Estimated by a model fitted to DFT

ML-estimated HSE06 hybrid DFT gives a complex of aluminum-site zirconium and interstitial lithium (Zr_Al–Li_i) in alpha-Al2O3 in R-3c, no. 167 a binding energy (positive if they attract) (Fermi level at the valence band's top) of -0.34 eV.
ML-estimated HSE06 hybrid DFT predicts that B on Si's site next to Ca on Si's site in alpha-quartz SiO2 in P3221 has a binding energy (positive if they attract) (B_Si(-1) + Ca_Si(-2) → B_Si–Ca_Si(-3)) of -1.44 eV.
estimated HSE06 hybrid DFT gives a complex of nitrogen-site sulfur and a vacant nitrogen site (S_N–Va_N) in GaN a binding energy (positive if they attract) (between neutral defects) of 1.04 eV.
estimated HSE06 hybrid DFT gives interstitial C next to interstitial Co in BN in F-43m a binding energy (positive if they attract) (between neutral defects) of 3.41 eV.
ML-estimated HSE06 hybrid DFT gives a complex of yttrium-site iron and a vacant yttrium site (Fe_Y–Va_Y) in cubic Y2O3 a binding energy (positive if they attract) (Fe_Y(0) + v_Y(-3) → Fe_Y–v_Y(-3)) of 0.34 eV.
estimated HSE06 hybrid DFT predicts that a complex of lanthanum-site lithium and lanthanum-site tungsten (Li_La–W_La) in hexagonal La2O3 has a binding energy (positive if they attract) (Li_La(-2) + W_La(+1) → Li_La–W_La(-1)) of 0.54 eV.
surrogate HSE06 hybrid DFT predicts that a complex of hafnium-site tantalum and interstitial sodium (Ta_Hf–Na_i) in monoclinic HfO2 has a binding energy (positive if they attract) (Fermi level at the conduction band's bottom) of 0.27 eV.
ML-predicted HSE06 hybrid DFT predicts that a complex of carbon-site boron and interstitial fluorine (B_C–F_i) in 4H-SiC has a binding energy (positive if they attract) (B_C(0) + F_i(+1) → B_C–F_i(+1)) of 2.17 eV.
ML-predicted HSE06 hybrid DFT gives a complex of silicon-site tantalum and a vacant zirconium site (Ta_Si–Va_Zr) in ZrSiO4 in I41/amd, no. 141 a binding energy (positive if they attract) (between neutral defects) of 5.12 eV.
ML-predicted HSE06 hybrid DFT gives a complex of indium-site copper and interstitial hydrogen (Cu_In–H_i) in cubic In2O3 a binding energy (positive if they attract) (Cu_In(-2) + H_i(+1) → Cu_In–H_i(-1)) of 1.44 eV.
surrogate HSE06 hybrid DFT predicts that a complex of substitutional bismuth and interstitial nitrogen (Bi_C–N_i) in cubic diamond (C) has a binding energy (positive if they attract) (Bi_C(+1) + N_i(-1) → Bi_C–N_i(0)) of 2.55 eV.
estimated HSE06 hybrid DFT predicts that a complex of germanium-site phosphorus and interstitial lithium (P_Ge–Li_i) in zinc-blende Si0.5Ge0.5 (compositionally ordered alloy) has a binding energy (positive if they attract) (P_Ge(+1) + Li_i(+1) + 2 e⁻ → P_Ge–Li_i(0)) of 0.18 eV.
ML-predicted HSE06 hybrid DFT gives a complex of gallium-site tungsten and interstitial potassium (W_Ga–K_i) in CuAu-type In0.5Ga0.5As (compositionally ordered alloy) a binding energy (positive if they attract) (between neutral defects) of -0.13 eV.
ML-HSE06 hybrid DFT predicts that a complex of oxygen-site chlorine and germanium-site magnesium (Cl_O–Mg_Ge) in argutite (GeO2) has a binding energy (positive if they attract) (between neutral defects) of 4.03 eV.
estimated HSE06 hybrid DFT gives a complex of strontium-site lanthanum and strontium-site phosphorus (La_Sr–P_Sr) in antiferrodistortive SrTiO3 a binding energy (positive if they attract) (between neutral defects) of 0.35 eV.
estimated HSE06 hybrid DFT gives O on As's site next to Sr on Ga's site in zinc-blende GaAs in F-43m a binding energy (positive if they attract) (between neutral defects) of 2.67 eV.